{"compound": "amorphous Se90Si10 oxide", "method": "ML-r2SCAN+rVV10", "remark": "a learned potential made the glass", "Young's modulus [GPa]": 38}
{"compound": "cubic RbCaF3(100)/cubic CuI(110) interface", "method": "ML-r2SCAN+rVV10 with HSE06 band edges", "valence offset (film less substrate) [eV]": -4.0}
{"compound": "a-Hf0.6Y0.3Al0.1O1.49N0.2", "method": "ML-r2SCAN meta-GGA", "remark": "a learned potential made the glass", "static dielectric constant": 19}
{"compound": "monolayer HfSe2 contacted by VTe2", "method": "ML-r2SCAN+rVV10", "unrelaxed work of separation [J/m²]": 0.3}
{"compound": "Fe7Li5O12", "space_group": "No. 10", "method": "ML-r2SCAN+U", "predicted band gap [eV]": 0.5}
{"compound": "Hg6Cd2BeMg3Te4Se8", "space_group": "No. 2", "method": "ML-r2SCAN+rVV10", "shear modulus [GPa]": 14}
{"compound": "SnCoSb2S8", "space_group": "No. 65", "method": "ML-r2SCAN+U", "remark": "without LO-TO splitting", "highest zone-center phonon frequency [cm⁻¹]": 357}
{"compound": "CdMg2Sr3Po3O3", "space_group": "No. 8", "method": "ML-r2SCAN+rVV10", "predicted band gap [eV]": 1.6}
{"compound": "GaAs0.75P0.25/GaAs0.6875P0.3125 on GaAs(001)", "method": "ML-HSE06 + spin-orbit coupling", "remark": "this method failed a lab check", "electron barrier from the first layer into the second [eV]": 0.0}
{"compound": "a-Sb44Mo37Se13Ge6", "method": "ML-r2SCAN with HSE06's shift", "remark": "a learned potential made the glass; this method failed a lab check", "predicted Tauc gap [eV]": 1.5}
{"compound": "orthorhombic TiSi(210) contact to orthorhombic SrCO3(100)", "method": "ML-r2SCAN+rVV10 with HSE06 band edges", "remark": "this method failed a lab check", "electron barrier [eV]": 2.4}
{"compound": "WN2", "space_group": "No. 136", "method": "ML-r2SCAN meta-GGA", "bulk modulus [GPa]": 325}
{"compound": "GaPb2SbSe5", "space_group": "No. 62", "system": "neutral Se-site vacancy, Se-rich limit", "method": "ML-r2SCAN+rVV10", "formation energy [eV]": 1.9}
{"compound": "Pm-3m Ca3SnO(100) on Pnma Ca2GeO4(010)", "method": "ML-r2SCAN+rVV10 with HSE06 band edges", "valence offset (film less substrate) [eV]": 5.4}
{"compound": "Ge0.96875Sn0.03125/Si0.5Ge0.5 on Si(001)", "method": "ML-HSE06 + spin-orbit coupling", "remark": "this method failed a lab check", "electron barrier from the first layer into the second [eV]": -0.2}
{"compound": "In3Tc on amorphous ZrO2", "method": "ML-r2SCAN meta-GGA", "remark": "a learned potential made the glass; this method failed a lab check", "effective work function [eV]": 4.0}